Neither calculated nor measured, every value below is a machine-learned model's estimate of what the named method would find. Some random noise has been added.

For the nearest-neighbour configuration of Ag at an interstitial site and Pd occupying one Ca site in CaF2 (Fm-3m), the estimated HSE06 pairing energy (isolated neutral defects minus neutral pair, positive if bound) is 2.23 eV.
Next is a single Be atom replacing Ti immediately neighbouring one Ti atom in an interstitial position in rutile TiO2, where estimated HSE06 puts the association energy (energy released on pairing, with all species neutral) at 5.4 eV.
The estimated r2SCAN result for the relaxed work of separation (impurity left on the energetically preferred surface) of the Pt(111)/Pt-ended delafossite-type PtCoO2(0001) interface with 8.3 atoms/nm² of O (remark: not checked against measurements) is 2.4 J/m².
Question: For SiGe with In at a site normally held by Ge sitting right next to a single Co interstitial, what is the neutral-pair binding energy (positive when the pair is more stable than its separate neutral parts) in estimated HSE06? Answer: 0.98 eV.
The estimated r2SCAN data give the dopant segregation energy (positive if the dopant prefers the semiconductor interior to every interface site) for an interstitial Sc atom at the interface of BaSi6 on Si(001) (remark: an idealized interface) as -1.1 eV.
As for the 1NN complex of Mn substituting for Si with Cu at an interstitial site in SiGe, ordered as zinc blende (the real alloy is random), the neutral-state binding energy with estimated HSE06 comes out at 2.09 eV.
We consider an interface holding 8.7 atoms of N per square nanometre between Au(111) and B-ended W2B(001) (CuAl2 structure) (remark: not checked against measurements), for which the estimated r2SCAN relaxed film-substrate work of separation is about 0.4 J/m².
The estimated HSE06 pair dissociation energy (energy needed to split the neutral pair into isolated neutral defects) for the nearest-neighbour configuration of Ti on a host lattice site and an interstitial Na atom in silicon is 1.0 eV.
Modelling Pt(111)/SrF2(110) (fluorite structure) with S at 9.9 atoms per nm² between film and substrate (remark: this method failed a lab check: a work of adhesion's change between two substrates) with estimated r2SCAN+rVV10, one finds that the work of separation (relaxed, with the impurity staying on whichever surface gives the lower energy) is about 0.4 J/m².
Going by estimated HSE06, the defect-pair binding energy (all species neutral, positive for attraction) for SiGe (F-43m) containing Co at a site normally held by Si and one Hf atom in an interstitial position as nearest neighbours should be 2.6 eV.
We consider Mo3Ge on Ge(110) with one Ni atom in an interstitial position at the interface (remark: an idealized interface), for which the estimated r2SCAN segregation energy per atom (most stable interface position minus a position inside the semiconductor) is about -1.60 eV.
Here the interfacial work of separation for a layer of Bi(0001) on a substrate of NiSi(210) (MnP structure) with 4.3 atoms/nm² of C sandwiched between them (remark: not checked against measurements) is given by estimated r2SCAN as 0.9 J/m².
Modelling Sc(0001) in contact with TiSi-ended Ti5Si3(0001) (Mn5Si3 structure) across an interface containing an amount of Mn equivalent to 1/3 ML (remark: not checked against measurements) with estimated r2SCAN, one finds that the interfacial work of separation is 3.1 J/m².
Note that the estimated HSE06 pair binding energy for a complex of Ga on the Sn sublattice and interstitial Pt at nearest-neighbour separation in SnO2 (P42/mnm) (remark: all defects neutral) is 3.78 eV.
